# ML estimates for possibly hypothetical materials

We ran ML-r²SCAN on Al4GeS4 (space group Pa-3) and found that its rigidity modulus is 31.9 GPa. We ran ML-GW (G₀W₀@r2SCAN) on Pa4FeCoO12 (space group P-31m) and found that its estimated VBM–CBM gap is 1.40 eV. We ran ML-r2SCAN+rVV10 with HSE06 band edges on the cubic GeTe (100)/PtP2 (100) heterointerface and found that its valence band offset ΔEv (positive if lower in PtP2) is 0.84 eV. We ran ML-r2SCAN+rVV10 on Ra2CoSi2O7 (space group Ibam) and found that its ΔHf is -2.92 eV/atom. When a Se substitutional on P in yttrium pentaphosphide (space group P2_1/m) is calculated with ML-r2SCAN with HSE06 band edges (remark: further charges may be stable), the donor level (+/0) above Ev is 0.65 eV. When a neutral Ta-site vacancy in SrTaRh2Se7 (space group Immm) (Ta-rich) is calculated with ML-r2SCAN+rVV10, the defect formation energy is 4.67 eV. When LiMgGaTeO6 (space group R3) is calculated with ML-r²SCAN, the rigidity modulus is 84 GPa. When monolayer PtS2 on VTe2 is calculated with ML-r2SCAN+rVV10, the work of adhesion W_adh for rigid separation is 0.29 J m⁻². When Mo2C (010) on a MgWO4 (010) substrate is calculated with ML-r2SCAN+rVV10 (remark: this method failed a lab check), the interfacial work of separation is 1.73 J m⁻². When ZnHf4Se8 (space group Immm) is calculated with ML-r²SCAN, the electrical resistivity at 300 K is 73 μΩ-cm. When YSc2Ag6Au3S12 (space group P1) is calculated with ML-r²SCAN, the plasma frequency is 1.02 eV. When RbSiIO6 (space group P312) is calculated with ML-r²SCAN (remark: without LO-TO splitting), the top zone-centre optical mode is 792 1/cm.